Calculated results with some random noise added

- diamond-cubic germanium [Fd3̄m, cubic], defect pair of substitutional As and substitutional Sn: approximate hybrid DFT (HSE06) binding energy (positive if they attract) (As_Ge(+1) + Sn_Ge(0) → As_Ge–Sn_Ge(+1)) 0.02 eV
- hexagonal gallium(III) nitride, defect pair of a Sc-on-Ga substitution and Li in an interstitial position: approximate hybrid DFT (HSE06) binding energy (positive if they attract) (Fermi level at mid-gap) -0.03 eV
- silicon-I, defect pair of substitutional Se and substitutional Zn: approximate hybrid DFT (HSE06) binding energy (positive if they attract) (Fermi level at mid-gap) 2.81 eV
- rutile stannic oxide, defect pair of an Al-on-Sn substitution and a Zn-on-Sn substitution: approximate hybrid DFT (HSE06) binding energy (positive if they attract) (Al_Sn(-1) + Zn_Sn(-2) → Al_Sn–Zn_Sn(-3)) -0.61 eV
- zinc-blende GaAs [F-43m], B on Ga's site next to O on As's site: approximate hybrid DFT (HSE06) binding energy (positive if they attract) (B_Ga(0) + O_As(+1) → B_Ga–O_As(+1)) -0.09 eV
- zincblende SiGe [F4̄3m, cubic], defect pair of a P-on-Ge substitution and a Sn-on-Ge substitution, compositionally ordered alloy: approximate hybrid DFT (HSE06) (remark: P_Ge–Sn_Ge(+1) can rearrange into a lower defect; Sn_Ge(0) can rearrange into a lower defect) binding energy (positive if they attract) (between neutral defects) 0.23 eV
- tungstenite (tungsten disulphide) [P6₃/mmc, hexagonal], tungsten divacancy: approximate hybrid DFT (HSE06) binding energy (positive if they attract) (v_W(0) + v_W(0) → v_W–v_W(0)) 2.07 eV
- θ-aluminum oxide, defect pair of a Hf-on-Al substitution and H in an interstitial position: approximate hybrid DFT (HSE06) binding energy (positive if they attract) (Hf_Al(0) + H_i(-1) → Hf_Al–H_i(-1)) 0.75 eV